Estimates, from a fitted model

# ML-estimated band-gap energy [eV]; ML-estimated elastic modulus E [GPa]
Al0.77In0.23As0.92Sb0.08 (No. 216) is 1.9, 90
CdH2S5Te is 2.4, 29
B2Ga2O9SiSr is 5.7, 140
Fe2LiN3Sr2 is 0.72, 110
CdSe0.14Te0.86 is 1.4, 39
STeZn2 is 2.5, 75
I4NaO12Sc is 4.4, 49
BaNO2P is 5.5, 90